CoCr2TiO6 (R3, No. 146); ML-r2SCAN+U; conduction-band effective mass: 6 m_0
FrCr(CO3)2 (R-3, No. 148); ML-r2SCAN; conduction-band effective mass: 3 m_0
RbBaMnS4 (P21/m); ML-r2SCAN+rVV10; conduction-band effective mass: 1.5 m_0
YPrNpO6 (P-31c, No. 163); ML-r2SCAN; conduction-band effective mass: 19 m_0
Hf5Tl6In5Ag9S20 (C2/c, No. 15); ML-r2SCAN+rVV10; conduction-band effective mass: 0.6 m_0
P2Te3 (P-1, No. 2); ML-r2SCAN+rVV10; conduction-band effective mass: 0.6 m_0
LiCdTlH6 (P312, No. 149); ML-r2SCAN; conduction-band effective mass: 0.4 m_0
H18Pt2C12Br5N5 (P2_1/m, No. 11); ML-r2SCAN+rVV10; conduction-band effective mass: 2.1 m_0
ordered Na2AlTa0.5Nb0.5O5 (P2_1/m, No. 11); ML-r2SCAN; conduction-band effective mass: 1.2 m_0
Er(OH)Se (Pnnm, No. 58); ML-r2SCAN+rVV10; conduction-band effective mass: 1.0 m_0
Li2PbGeF6 (C2/c, No. 15); ML-r2SCAN+rVV10; conduction-band effective mass: 1.3 m_0
Y5IrSi3O15 (P-1); ML-HSE06 with spin-orbit coupling where it matters, over all directions; conduction-band effective mass: 5 m_0
Li4Mn2SnGeS8 (I-42m); ML-r2SCAN; conduction-band effective mass: 1.3 m_0
GaBi2(PO4)3 (R-3c); ML-r2SCAN; conduction-band effective mass: 1.5 m_0
V2Cr3Ag4B3S16 (P-1, No. 2); ML-r2SCAN; conduction-band effective mass: 6 m_0
RbUS3 (Pm-3m, No. 221); ML-r2SCAN+rVV10; conduction-band effective mass: 3 m_0
SrFe2H8 (P-1, No. 2); ML-r2SCAN+U+rVV10; conduction-band effective mass: 3 m_0
CaNiMnF6 (P-31c); ML-r2SCAN+U; conduction-band effective mass: 19 m_0
Rb2KHfOF5 (I4mm, No. 107); ML-r2SCAN; conduction-band effective mass: 0.5 m_0
FeRh15O24 (R3, No. 146); ML-HSE06 with spin-orbit coupling where it matters, over all directions; conduction-band effective mass: 5 m_0
C11H14N4O2 (P1, No. 1); ML-r2SCAN+rVV10; conduction-band effective mass: 6 m_0
CdIn13Sn5Te12PS (R3m); ML-r2SCAN; conduction-band effective mass: 0.18 m_0
AlO(NO3) (I-4, No. 82); ML-r2SCAN+rVV10; conduction-band effective mass: 6 m_0
Be2SiSnBi2P2 (Cc); ML-r2SCAN; conduction-band effective mass: 0.3 m_0